Learned estimates of DFT results for possibly hypothetical materials (not calculations).

With ML-RPBE, we obtain for a tetragonal Mn₃Co₂AsP₆C₉(103) slab (space group P4/nmm, tetragonal) a *OH adsorption energy ΔE from RPBE of -0.7 eV. With ML-r2SCAN+rVV10, we obtain for amorphous B₂₆C₄₈N₁₀H₁₆ (at.%, density 2.426 g/cm³) (remark: a learned potential made the glass) a formation energy E_f of 0.1 eV atom⁻¹.